Surrogate-model predictions

Calculations on Nb4O5(100) with a Ru(0001) overlayer with ML-predicted r2SCAN+rVV10 yield a separation work of 4.01 J/m2.

With ML-predicted r2SCAN+rVV10, we obtain for InSb(100) with an AuSn(10-11) overlayer (remark: this method failed a lab check: work of separation) a separation work of 1.17 J/m2.

With ML-predicted r2SCAN+rVV10, we obtain for Ba2ZnN2(001) with a Ti2N(210) overlayer (remark: this method failed a lab check: work of separation) a separation work of 1.62 J/m2.

Calculations on GeSb2Te4(0001) with an Ag(111) overlayer with ML-predicted r2SCAN+rVV10 (remark: this method failed a lab check: work of separation) yield a separation work of 0.82 J/m2.

With ML-predicted r2SCAN+rVV10, we obtain for CuAu(101) with a Sn(110) overlayer a separation work of 1.83 J/m2.

With ML-predicted r2SCAN+rVV10, we obtain for CaTe(100) with a RbCl(100) overlayer a separation work of 0.52 J/m2.

Calculations on Pm-3m TiRu(110) on Fm-3m CaF2(110) with ML-predicted r2SCAN+rVV10 (remark: this method failed a lab check: work of separation) yield a separation work of 0.94 J/m2.

With ML-predicted r2SCAN+rVV10, we obtain for NbPd3(001) with a Ti2AlC(0001) overlayer a separation work of 4.94 J/m2.

With ML-predicted r2SCAN+rVV10, we obtain for Cs(110) with a TiSi2(010) [Cmcm] overlayer a separation work of 0.87 J/m2.

With ML-predicted r2SCAN+rVV10, we obtain for a Zr(0001)/ZrO2(100) (polar orthorhombic hafnia structure) stack (remark: this method failed a lab check: a work of adhesion's change between two substrates) an ideal work of separation (W_sep) of 2.66 J/m2.

With ML-predicted r2SCAN+rVV10, we obtain for Er(0001) with a TaSb2(10-1) overlayer a separation work of 2.44 J/m2.

Calculations on a Zn(0001)/TiO2-terminated BaTiO3(001) (cubic perovskite type) stack with ML-predicted r2SCAN+rVV10 (remark: this method failed a lab check: a work of adhesion's change between two substrates) yield an ideal work of separation (W_sep) of 0.81 J/m2.

With ML-predicted r2SCAN+rVV10, we obtain for Fddd TiGe2(010) on P63/mmc V2AlC(0001) a separation work of 4.19 J/m2.

Calculations on Nb2B3(010) with a MnIr(112) overlayer with ML-predicted r2SCAN+rVV10 yield a separation work of 4.21 J/m2.

Calculations on Ta2C(0001) with a PtAl(100) overlayer with ML-predicted r2SCAN+rVV10 yield a separation work of 4.16 J/m2.

With ML-predicted r2SCAN+rVV10, we obtain for Fm-3m KCl(100) on Fm-3m BaF2(111) a separation work of 0.24 J/m2.

With ML-predicted r2SCAN+rVV10, we obtain for Co2MnSi(111) with a BaMoO3(100) overlayer a separation work of 2.95 J/m2.

With ML-predicted r2SCAN+rVV10, we obtain for HfC(100) with a RuO2(101) overlayer a separation work of 2 J/m2.

Calculations on AlSb(100) with a CuPN2(101) overlayer with ML-predicted r2SCAN+rVV10 yield a separation work of 2.34 J/m2.

With ML-predicted r2SCAN+rVV10, we obtain for SrTiO3(110) with a Pt2Si(112) overlayer (remark: this method failed a lab check: work of separation) a separation work of 1.29 J/m2.

With ML-predicted r2SCAN+rVV10, we obtain for BaPd(111) with a TaRu(101) overlayer a separation work of 2.32 J/m2.

Calculations on InBr(110) with a MgF2(110) overlayer with ML-predicted r2SCAN+rVV10 yield a separation work of 0.62 J/m2.

With ML-predicted r2SCAN+rVV10, we obtain for LaPb3(110) with a Pt3Si(11-1) overlayer a separation work of 2.56 J/m2.

Calculations on Ti2InN(0001) with a Ti3AlC(100) overlayer with ML-predicted r2SCAN+rVV10 yield a separation work of 4.11 J/m2.